Estimates, from a fitted model

LaGd2Ge2 (lanthanum gadolinium germanide) (I4/mmm, no. 139) features an ML-estimated atomic volume of 26.6 Å³.